Properties predicted by machine learning for possibly hypothetical materials (not first-principles results).

Crystal	Space group	Functional	Remark	Result
wolframite-structured MgWO4(010) with a Pt3Sn(111) overlayer	-	ML-r2SCAN+rVV10 with HSE06 band edges	-	electron barrier 1.3 eV
amorphous Dy0.9In0.1O1.5 on GaN	-	ML-r2SCAN with hybrid band edges	a learned potential made the glass; this method failed a lab check; 4f levels left out	electron barrier 0.7 eV
Sr3CoTaO7	Fmm2	ML-r2SCAN+U	without LO-TO splitting	highest zone-center phonon 801 cm-1
NaNbO3	R-3, rhombohedral	ML-HSE06, on the structure from r2SCAN	-	electronic permittivity in HSE06 3.5
Ag2K2Te4Ti (101)	C222, orthorhombic	ML-r2SCAN+rVV10	-	surface energy 0.4 J/m2
amorphous As59Al41 oxide	-	an ML model of a learned potential	-	density 3.3 g/cm³
Cu2MoO6 (111)	Fddd, orthorhombic	ML-DFT-r2SCAN	-	surface energy 0.3 J/m2
TiRu on H-terminated diamond(111)	-	ML-r2SCAN with HSE06 band edges	this method failed a lab check	electron barrier 4.4 eV